Calculated results with some random noise added

Q: What does approximate HSE06 give for the C_N substitutional defect next to a single Mn atom replacing Ga in wurtzite GaN?
A: The stabilization energy of the pair in C_N(-1) + Mn_Ga(-1) → C_N–Mn_Ga(-2) is -1.02 eV.